Machine-learning estimates, not calculations

At the ML-estimated r2SCAN+rVV10 level, the orthorhombic NiGe (001)/orthorhombic Hf₃AlN (001) interface shows a work of separation of 3.2 J/m^2.
At the ML-estimated r2SCAN+rVV10 level, the cubic CaS (100)/tetragonal BaCu₂O₂ (001) interface shows a work of separation of 1.5 J/m^2.
At the ML-estimated r2SCAN+rVV10 level, TiAl (101)/ZrO₂ (110) (polar orthorhombic hafnia structure) (remark: this method failed a lab check: a work of adhesion's change between two substrates) shows a work of separation of 2 J/m^2.
At the ML-estimated r2SCAN+rVV10 level, Fm-3m SrF2(111) on Pbam Pb3O4(110) shows a work of separation of 0.3 J/m^2.
According to ML-estimated r2SCAN+rVV10, the hexagonal Ta₂AlC (0001)/cubic Mo₃Ga (100) interface has a work of separation of 5 J/m^2.
At the ML-estimated r2SCAN+rVV10 level, the orthorhombic YGe (111)/tetragonal CdGeAs₂ (100) interface (remark: this method failed a lab check: work of separation) shows a work of separation of 1.3 J/m^2.
At the ML-estimated r2SCAN+rVV10 level, the CsCl-type HoHg (100)/tetragonal Cu₂HgGeS₄ (110) interface (remark: this method failed a lab check: work of separation) shows a work of separation of 3.3 J/m^2.
According to ML-estimated r2SCAN+rVV10, the rock-salt InTe (110)/rhombohedral KPrS₂ (101̄4) interface (remark: this method failed a lab check: work of separation) has a work of separation of 0.5 J/m^2.